These calculated values have been blurred a little, so none is exact

At the approximate HSE06 level, N<sub>C</sub>–H<sub>i</sub> in 4H-carborundum [P6<sub>3</sub>mc] shows a binding energy (positive if they attract) (between neutral defects) of 2.7 eV. At the approximate HSE06 level, C on O's site next to Hf on Ga's site in beta-Ga2O3 [C2/m] (remark: the host may rearrange around C_O–Hf_Ga(+3); the host may rearrange around C_O(+2)) shows a binding energy (positive if they attract) (C_O(+2) + Hf_Ga(+1) → C_O–Hf_Ga(+3)) of -1.24 eV. According to approximate HSE06, C on B's site next to interstitial H in BN [F-43m] has a binding energy (positive if they attract) (C_B(+1) + H_i(0) → C_B–H_i(+1)) of 1.87 eV. At the approximate HSE06 level, Zn<sub>Cu</sub>–Zn<sub>Cu</sub> in cuprite (dicopper oxide) shows a binding energy (positive if they attract) (Fermi level at mid-gap) of 0.09 eV.